Surrogate-model predictions

At the surrogate r2SCAN+rVV10 level, orthorhombic barium bromide (100) on orthorhombic lead bromide (100) shows a separation work of 0.8 J m-2.